According to ML-r²SCAN, orthorhombic Sr$_{2}$In$_{8}$FeIr (space group Immm, #71) has a least unscreened plasma energy over polarisations of 2.54 eV. At the ML-r2SCAN+rVV10 level, La2RhGe3 (space group Pmm2) shows a least unscreened plasma energy over polarisations of 2.28 eV. According to ML-r²SCAN, tetragonal La$_{4}$S$_{5}$ (space group I4/m, #87) has a least unscreened plasma energy over polarisations of 3.23 eV. At the ML-r²SCAN level, monoclinic NaTa$_{4}$O$_{8}$ (space group Cm, #8) shows a least unscreened plasma energy over polarisations of 0.94 eV. According to ML-r²SCAN, monoclinic Ag$_{2}$Zn$_{5}$Ga$_{4}$ (space group C2/m, #12) has a least unscreened plasma energy over polarisations of 5.57 eV. According to ML-r²SCAN, rhombohedral Y$_{8}$C$_{3}$PTe$_{4}$ (space group R$\bar{3}$m, #166) has a least unscreened plasma energy over polarisations of 2.00 eV. According to ML-r²SCAN, monoclinic Ag$_{4}$Au$_{3}$In (space group C2/m, #12) has a least unscreened plasma energy over polarisations of 7.16 eV. According to ML-r²SCAN, rhombohedral CaLu$_{2}$Ge (space group R3m, #160) has a least unscreened plasma energy over polarisations of 1.29 eV. At the ML-r²SCAN level, orthorhombic CaV$_{2}$GaNi$_{2}$ (space group Imma, #74) shows a least unscreened plasma energy over polarisations of 1.64 eV. At the ML-r²SCAN level, tetragonal La2NAu3As4 (space group P-4m2, tetragonal) shows a least unscreened plasma energy over polarisations of 1.73 eV. At the ML-r²SCAN level, PdRhAu4 (space group Amm2) shows a least unscreened plasma energy over polarisations of 4.27 eV. At the ML-r²SCAN level, orthorhombic IrCa$_{2}$Rh (space group Cmcm, #63) shows a least unscreened plasma energy over polarisations of 1.82 eV. At the ML-r²SCAN level, tetragonal ScOsPO (space group P4/nmm, #129) shows a least unscreened plasma energy over polarisations of 0.42 eV. At the ML-r²SCAN level, orthorhombic MgHf$_{2}$Zr$_{2}$ (space group Cmcm, #63) shows a least unscreened plasma energy over polarisations of 1.90 eV. At the ML-r²SCAN level, orthorhombic LaMg$_{5}$Si$_{2}$ (space group Immm, #71) shows a least unscreened plasma energy over polarisations of 2.77 eV. At the ML-r²SCAN level, hexagonal Sr$_{2}$In$_{2}$Sn$_{3}$ (space group P$\bar{6}$m2, #187) shows a least unscreened plasma energy over polarisations of 2.73 eV.